ML-r²SCAN with HSE06 band edges gives F_Se in monoclinic CuBSeS (Cc, #9) (remark: further charges may be stable) a charge-state transition level (0/-) referenced to the VBM of 1.63 eV.
ML-r²SCAN+rVV10 predicts that the (20-1) surface of Cs2ZrI6 (P21) has a valence band maximum below the vacuum level of 5.87 eV.